β-AlIn0.25Ga0.75O3/β-Al0.25In0.25Ga1.5O3 on β-In0.5Ga1.5O3(−201) by an ML model of a dielectric-dependent hybrid + spin-orbit coupling (remark: this method failed a lab check) → VBO (β-AlIn0.25Ga0.75O3 relative to β-Al0.25In0.25Ga1.5O3) -0.15 eV
hexagonal Mg(10-10) on top of tetragonal Ti5Te4(100), lattice match 3 by ML-r2SCAN+rVV10 (remark: this method failed a lab check) → work of separation 0.63 J/m^2
In0.8125Ga0.1875As/In0.375Al0.3125Ga0.3125As on In0.75Al0.25As(001) by ML-HSE06 + spin-orbit coupling (remark: this method failed a lab check) → VBO (In0.8125Ga0.1875As relative to In0.375Al0.3125Ga0.3125As) 0.06 eV
orthorhombic CaMnO3(010) on top of cubic In2O3(100) by ML-r2SCAN+rVV10 (remark: this method failed a lab check) → work of separation 1.99 J/m^2
(0001)-oriented ordered Zr0.5Ti0.5Cr2 surface (space group P-3m1) by ML-r2SCAN → workfunction 3.12 eV
Au7Zn (space group Fm-3m), Au and Zn on each other's sites, charge: 0 by ML-r2SCAN → formation energy of a close antisite pair 0.02 eV
YZnAsO (space group P4/nmm), Cr on Zn's site, in the growth that favours it most by ML-r2SCAN with HSE06 band edges (remark: further charges may be stable) → formation energy with the Fermi level at midgap 0.29 eV
Zr12Ge4C9Bi6 (space group C2/m), (001) surface by ML-r2SCAN → ΔE_F* (r2SCAN) 0.24 eV